Neural-network predictions for real and hypothetical materials.

We ran ML-r²SCAN on Co3Sr4C5 (P-1) and found that its bulk elastic modulus is 71 GPa.
When molybdenum in cobalt at 600 K is calculated with ML-r²SCAN, the grain boundary segregation free energy is -0.28 eV.
We ran ML-DD-RSH-CAM on an Al self-interstitial in AlLiNa2H6 (R-3m) (remark: further charges may be stable) and found that its acceptor ionization energy (0/−1) is 4.33 eV.
When the (114) face of TlCd3La4 (I4/mmm) is calculated with ML-r²SCAN, the surface energy γ is 0.82 J/m².
We ran ML-r²SCAN with HSE06 band edges on a La self-interstitial in CuLaS2 (Pnma) (remark: further charges may be stable) and found that its ε(+1/0) − Ev is 2.30 eV.
When Sn2P2S6 (P21/c) is calculated with ML-r²SCAN+rVV10, the isotopically pure average lattice thermal conductivity at room temperature (r2SCAN, BTE) is 0.55 W/m·K.
We ran ML-r²SCAN+rVV10 on amorphous Si-B-O-N (cation ratio Si:B = 89:11, N/(N+O) = 0.39) (remark: a learned potential made the glass) and found that its Young's modulus of elasticity is 124 GPa.
When CuBr2O6 (P21) is calculated with ML-r²SCAN, the me* is 13.1 m₀.
When BaWO4(101) covered by Cu(001) is calculated with ML-r²SCAN+rVV10 (remark: this method failed a lab check), the work of interfacial separation per unit area is 0.53 J/m².
When Y on the Te site in Cu3Y7Te12 (P1) (optimal growth conditions for forming the defect) is calculated with ML-r²SCAN with HSE06 band edges (remark: further charges may be stable), the E_form (EF at midgap) is 4.07 eV.
When In6ZnMg2Si3P12 (Pc) is calculated with ML-r²SCAN+rVV10, the me* is 0.32 m₀.
We ran ML-r²SCAN on a learned potential's paths on P vacancy migration in TiP2 (Cmcm) (path: the easiest) and found that its migration barrier is 0.64 eV.
When NbRhTe4 in bilayer form is calculated with ML-r²SCAN+rVV10 (remark: this method failed a lab check), the separation work is 0.367 J/m².
We ran ML-r²SCAN on Rh4Zr2C5 (R-3m) and found that its electrical resistivity at 300 K is 55 μΩ cm.
We ran ML-r²SCAN on Zr5ZnIn4 (P63mc) and found that its intraband plasma frequency is 3.01 eV.
When P42/nmc HfO2(001) on P4/nmm WO3(001) is calculated with ML-r²SCAN+rVV10 (remark: this method failed a lab check), the interface separation energy is 0.68 J/m².
We ran ML-r²SCAN+rVV10 on the (10-1) face of NbSnF7 (P21/m) and found that its ionization potential is 8.09 eV.
When single-layer SnS2/In(001) is calculated with ML-r²SCAN+rVV10, the unrelaxed work of adhesion is 0.86 J/m².
When the interface between Zr2Ga and diamond(001) is calculated with ML-r²SCAN, the specific interface energy γi is 2.99 J/m².
We ran ML-r²SCAN on HfNiAs (P-6m2) and found that its intraband plasma frequency is 4.58 eV.
When CsSc3O5 (Pmmm) is calculated with ML-r²SCAN, the ε∞ (r2SCAN) is 3.79.
When ordered Hf0.8Zr0.2C (I4/m) is calculated with ML-r²SCAN+rVV10, the intraband plasma frequency is 3.47 eV.
We ran an ML model of a learned potential on amorphous As–Se (42 at.% As and 58 at.% Se) and found that its mass density is 4.24 g/cc.
We ran ML-r²SCAN with HSE06 band edges on Al replacing Be in BeCu2SiSe2S2 (C2) (optimal growth conditions for forming the defect) (remark: further charges may be stable) and found that its E_form (EF at midgap) is 1.07 eV.